triclinic In₄Sn₃O₁₂(001) with a delafossite PtCoO₂(0001) overlayer by ML-r2SCAN+rVV10 with HSE06 band edges (remark: this method failed a lab check) => Schottky barrier Φ_n -0.03 eV
P63/mmc Ru(10-11) on Fm-3m NaH(100) by ML-r2SCAN+rVV10 with HSE06 band edges (remark: this method failed a lab check) => Schottky barrier Φ_n 0.87 eV
cubic GaAs(110) with a hexagonal Ru₇B₃(0001) overlayer by ML-r2SCAN+rVV10 with HSE06 band edges (remark: this method failed a lab check) => Schottky barrier Φ_n 0.64 eV
Cmcm LaRh(010) on P4/nmm PrOCl(001) by ML-r2SCAN+rVV10 with HSE06 band edges (remark: this method failed a lab check; 4f levels left out) => Schottky barrier Φ_n 0.89 eV
P4/mmm TiAl(101) on P42/mnm MgTa2O6(100) by ML-r2SCAN+rVV10 with HSE06 band edges (remark: this method failed a lab check) => Schottky barrier Φ_n 0.51 eV
P63/mmc Ti3Al(10-10) on Pnma Ca2GeO4(100) by ML-r2SCAN+rVV10 with HSE06 band edges (remark: this method failed a lab check) => Schottky barrier Φ_n 0.48 eV
β-Ba₂TiO₄(010) with a rhombohedral SrSn₂As₂(0001) overlayer by ML-r2SCAN+rVV10 with HSE06 band edges (remark: this method failed a lab check) => Schottky barrier Φ_n 2.96 eV
Fm-3m Al(111) on P-1 HfZrO4(001) [baddeleyite (001)] by ML-r2SCAN+rVV10 with HSE06 band edges (remark: this method failed a lab check) => Schottky barrier Φ_n 0.99 eV
rhombohedral SnSb₂Te₄(0001) with a rock-salt InTe(100) overlayer by ML-r2SCAN+rVV10 with HSE06 band edges (remark: this method failed a lab check) => Schottky barrier Φ_n -0.10 eV
β-BaO₂H₂(001) with a cubic ScPt₃(100) overlayer by ML-r2SCAN+rVV10 with HSE06 band edges (remark: this method failed a lab check) => Schottky barrier Φ_n 2.20 eV
cubic MgSe(100) with an oP₁₀-CrB₄(101) overlayer, coincidence cell 2 by ML-r2SCAN+rVV10 with HSE06 band edges (remark: this method failed a lab check) => Schottky barrier Φ_n 0.99 eV
tetragonal MgSiAs₂(110) with an antifluorite Rh₂P(110) overlayer by ML-r2SCAN+rVV10 with HSE06 band edges (remark: this method failed a lab check) => Schottky barrier Φ_n 0.81 eV
Pnma HfSi(110) on P63mc MgTe(10-10) by ML-r2SCAN+rVV10 with HSE06 band edges (remark: this method failed a lab check) => Schottky barrier Φ_n 1.55 eV
Pm-3m Cu3Au(100) on F-43m ZnS(110) by ML-r2SCAN+rVV10 with HSE06 band edges (remark: this method failed a lab check) => Schottky barrier Φ_n 1.42 eV
rhombohedral RbErO₂(0001) with a hexagonal AlB₂(101̄2) overlayer by ML-r2SCAN+rVV10 with HSE06 band edges (remark: this method failed a lab check; 4f levels left out) => Schottky barrier Φ_n 4.41 eV
orthorhombic SrZrO₃(001) with an α-Al(100) overlayer by ML-r2SCAN+rVV10 with HSE06 band edges (remark: this method failed a lab check) => Schottky barrier Φ_n 0.69 eV
cubic RbF(100) with a bcc Cr(100) overlayer, coincidence cell 2 by ML-r2SCAN+rVV10 with HSE06 band edges (remark: this method failed a lab check) => Schottky barrier Φ_n 1.09 eV
rock-salt LiF(100) with a fcc Ac(100) overlayer, coincidence cell 2 by ML-r2SCAN+rVV10 with HSE06 band edges (remark: this method failed a lab check) => Schottky barrier Φ_n 4.08 eV
Fddd TiSi2(111) on P-3m1 Ge2Sb2Te5(0001) by ML-r2SCAN+rVV10 with HSE06 band edges (remark: this method failed a lab check) => Schottky barrier Φ_n 0.06 eV
stannite Cu₂CdGeTe₄(110) with a CsCl-type NdCd(100) overlayer by ML-r2SCAN+rVV10 with HSE06 band edges (remark: this method failed a lab check; 4f levels left out) => Schottky barrier Φ_n 0.14 eV
Pnma Ru4Si3(001) on Pca21 ZrO2(110), fit 3 by ML-r2SCAN+rVV10 with HSE06 band edges (remark: this method failed a lab check) => Schottky barrier Φ_n 1.75 eV
I4/mcm Ir3Si(001) on I-42d ZnSnAs2(100) by ML-r2SCAN+rVV10 with HSE06 band edges (remark: this method failed a lab check) => Schottky barrier Φ_n 0.32 eV
monoclinic Ba₃P₁₄(011) with a rock-salt InTe(110) overlayer by ML-r2SCAN+rVV10 with HSE06 band edges (remark: this method failed a lab check) => Schottky barrier Φ_n 0.96 eV
tetragonal AgGaS₂(101) with a WC-type ZrTe(101̄1) overlayer by ML-r2SCAN+rVV10 with HSE06 band edges (remark: this method failed a lab check) => Schottky barrier Φ_n 0.61 eV